These calculated values have been blurred a little, so none is exact

A nearest-neighbor pair of a gallium atom at an interstitial site and calcium substituting for gallium in hexagonal GaN was studied in approximate HSE06, where its neutral binding energy equals 4.22 eV.

Within approximate r2SCAN, interstitial Ti atoms, q = +4 in ZrO2 in P21/c (monoclinic) is found to have a rate-limiting migration barrier (along [1 0 1]) of 2.61 eV.

Substitutional S on the Si site as a nearest neighbour of substitutional Pt on the Si site in silicon was studied in approximate HSE06, where its transition level for +2/+1 relative to the VBM equals 0.28 eV.

The La_Zr substitutional defect paired with Ga substituting for Hf at nearest-neighbour distance in Hf0.5Zr0.5O2 in hafnia's polar orthorhombic form, with Hf and Zr in alternate (001) planes was studied in approximate HSE06 (remark: the host may rearrange around Ga_Hf–La_Zr(0)), where its binding energy in the neutral charge state equals 1.31 eV.

Within approximate r2SCAN, interstitial argon diffusion in SiC in F-43m (3C, charge 0) is found to have an activation energy for migration (in all three dimensions) of 1.75 eV.

N on O's site next to a vacancy of O in bixbyite Y2O3 was studied in approximate HSE06 (remark: N_O–v_O(+6) has rearranged away from the named sites; N_O–v_O(+6) may not be converged), where its binding energy (positive if they attract) (N_O(+4) + v_O(+2) → N_O–v_O(+6)) equals -2.35 eV.

Within approximate HSE06, substitutional fluorine on the oxygen sublattice next to yttrium at a hafnium site in polar orthorhombic HfO2 is found to have a complex binding energy, F_O(+1) + Y_Hf(-1) → F_O–Y_Hf(0) of 0.58 eV.

The -2 state of interstitial O in AlN (wurtzite) was studied in approximate r2SCAN, where its diffusion barrier (within the (0 0 1) plane) equals 1.31 eV.

A complex of La at an Al site and an O interstitial in α-Al2O3 was studied in approximate HSE06, where its energy lowering upon pairing, La_Al(0) + O_i(-2) → La_Al–O_i(-2) equals 1.43 eV.